lithium tetrafluoroaurate (#15), Ir_i, in the growth that favours it most by ML-r2SCAN with HSE06 band edges (remark: further charges may be stable) -> formation energy at the VBM for charge state +2 0.35 eV
SrCa2O3 (#164), Vac_Sr, in the growth that favours it most by ML-r2SCAN with HSE06 band edges (remark: further charges may be stable) -> formation energy at the VBM for charge state +2 3.24 eV
SrZnSnO4 (Fdd2), As on O's site, in the growth that favours it most by ML-r2SCAN+rVV10 with HSE06 band edges (remark: further charges may be stable) -> formation energy at the VBM for charge state +2 -0.69 eV
Cu<sub>2</sub>HgSiTe<sub>2</sub>S<sub>2</sub> (C2), Er on the Cu site, at the defect's most favorable μ limit by ML-r2SCAN with HSE06 band edges (remark: further charges may be stable) -> formation energy at the VBM for charge state +2 1.29 eV
Cd2(MoO4)(OH)2 (C2/c), interstitial O, in the growth that favours it most by ML-r2SCAN with HSE06 band edges (remark: further charges may be stable) -> formation energy at the VBM for charge state +2 0.84 eV
AgGaSiS4 (I-4), Tb on Ag's site, in the growth that favours it most by ML-r2SCAN with HSE06 band edges (remark: further charges may be stable) -> formation energy at the VBM for charge state +2 -1.37 eV
Ra2TmInSe5 (Cmc21), interstitial Ra, in the growth that favours it most by ML-r2SCAN+rVV10 with HSE06 band edges (remark: further charges may be stable) -> formation energy at the VBM for charge state +2 0.38 eV
Mg2In2S5 (#160), Vac_Mg, in the growth that favours it most by ML-r2SCAN+rVV10 with HSE06 band edges (remark: further charges may be stable) -> formation energy at the VBM for charge state +2 1.03 eV
tetragonal Be<sub>2</sub>GeSiP<sub>4</sub> (I-4, tetragonal), Ce substitutional on Ge, in the growth that favours it most by ML-r2SCAN with HSE06 band edges (remark: further charges may be stable) -> formation energy at the VBM for charge state +2 3.53 eV
BAlP2 (#122), P_B, in the growth that favours it most by ML-r2SCAN with HSE06 band edges (remark: further charges may be stable) -> formation energy at the VBM for charge state +2 -0.26 eV
Bi2U2O9 (#60), N_O, in the growth that favours it most by ML-r2SCAN with HSE06 band edges (remark: further charges may be stable) -> formation energy at the VBM for charge state +2 1.39 eV
TaVO5 (#14), N_O, in the growth that favours it most by ML-r2SCAN with HSE06 band edges (remark: further charges may be stable) -> formation energy at the VBM for charge state +2 0.24 eV